Estimates, from a fitted model

Columns: ML-estimated Debye characteristic temperature [K]; ML-estimated Young's modulus E [GPa]; ML-estimated thermal conductivity [W/(cm K)]; ML-estimated volume per atom [Å³ per atom]; ML-estimated bulk modulus [GPa]
Er₄FeCd: 204 79 0.010 25.1 65
ClCoH₄N₂O₂P₅: 320 40.9 0.024 14.61 28.1
Li₂Pd₃Ge: 250 89 0.33 13.75 111
PtCoSi: 341 217 0.051 12.62 232
Ag3P7Pb: 275 87 0.014 20.1 67
Li₃Co₂₀B₆: 481 209 0.22 10.01 189
ZrCu2Ca: 264 78 0.27 19.49 71
CaRh₄Sb₁₀Si₂: 272 123 0.020 22.4 102
Rb0.07Ca0.93Cu3Ru4O12: 508 207 0.058 10.22 227
TiPIr (Ima2): 395 278 0.070 13.84 229
Sr₂Zn₄CdGe₃: 289 90 0.17 21.2 55
BaSbPt₀.₄₅Rh₀.₅₅: 196 68 0.08 28.4 64
Er₃CuPt₇: 259 196 0.25 16.89 176
Sc₃Si₅: 587 180 0.19 16.58 103
Ag₇Ge₂: 211 78 0.40 16.94 95
TiNbVZr: 228 79 0.14 18.28 116
Mg₆Al₂Tb₂Os: 307 90 0.10 21.8 63
HoIn₂Pd₅: 253 134 0.28 17.11 128
Co₀.₀₁Rh₀.₉₉: 496 370 1.5 13.74 271
CoGePt₄: 251 195 0.12 14.52 234
Mo₀.₉La₀.₁P₀.₉₇O₀.₀₁: 486 259 0.09 15.53 183
Rh₀.₇₈Ru₀.₂₂ (Fm3̄m): 481 394 1.1 13.65 270
CInEr: 286 138 0.16 18.19 97
Zn2SiS4: 340 74 0.031 20.4 60